Machine-learning estimates (not calculations)

ML-r2SCAN gives the (001) surface of Sr$_3$H$_5$Br (space group #63) an E$_{vac}$ − E$_{VBM}$ of 4.79 eV.
an ML model of a dielectric-dependent hybrid+SOC gives a β-Ga$_{0.75}$Al$_{1.25}$O$_3$/β-Ga$_2$O$_3$ heterostructure on a (−201) β-AlInO$_3$ substrate (remark: this method failed a lab check) a band offset CBM(β-Ga$_2$O$_3$) − CBM(β-Al$_{1.25}$Ga$_{0.75}$O$_3$) of -0.97 eV.
ML-r2SCAN with HSE06's shift gives melt-quenched amorphous Ge$_{28}$Sb$_{10}$Se$_{39}$Te$_{23}$ (remark: a learned potential made the glass; this method failed a lab check) an estimated Tauc-plot optical bandgap of 0.97 eV.
an ML model of a learned potential gives amorphous Sb52Ta48 oxide a density of 5.45 g cm⁻³.
ML-r2SCAN+rVV10 with HSE06 band edges gives the FeB-type TiB(001)/cubic GaSb(110) interface (remark: this method failed a lab check) a Schottky barrier height for electrons of 0.44 eV.
ML-r2SCAN with HSE06 band edges predicts that ZrRu$_2$ in contact with AlGaAs$_2$(001) (remark: this method failed a lab check) has a Schottky barrier height for electrons of 0.77 eV.
ML-r2SCAN predicts that La$_4$MnOSe$_6$ (space group #186) has an ε$_∞$ of 7.67.
ML-r2SCAN gives RbRh$_3$O$_5$ (space group #12) a formation energy per atom of -1.01 eV/atom.
ML-r2SCAN predicts that the (116) surface of TiV2Rh2 (space group I4/mmm) has an E$_{surf}$ of 2.44 J m-2.
ML-r2SCAN gives a crystalline Ti gate electrode on ZrO$_2$, with 2 O/nm² at the interface (remark: a learned potential made the glass) an unrelaxed W$_{ad}$ of 4.97 J m-2.
ML-r2SCAN with hybrid band edges gives the Al$_{0.9}$Ba$_{0.1}$O$_{1.45}$/4H-SiC insulator-semiconductor interface (remark: a learned potential made the glass; this method failed a lab check) a conduction band discontinuity (Al$_{0.9}$Ba$_{0.1}$O$_{1.45}$ relative to 4H-SiC) of 0.97 eV.
ML-r2SCAN gives La$_4$AsTe$_7$ (space group #115) a plasma frequency of 4.67 eV.
ML-r2SCAN gives the (111) surface of Y3Ga (space group Pm-3m) a work function of 3.37 eV.
ML-r2SCAN gives PtSn$_2$ in contact with GaAs(110) an interface energy E$_{int}$ of 0.82 J m-2.
ML-r2SCAN+rVV10 with HSE06 band edges gives Fe on Ga's site in Sr2GaSiP (space group P21/m) (in the growth that favours it most) (remark: further charges may be stable) a ΔH$_f$ (E$_F$ = E$_{VBM}$ + E$_g$/2) of 1.43 eV.
ML-r2SCAN predicts that manganese monoboride (space group #71) has a formation energy per atom of -0.37 eV/atom.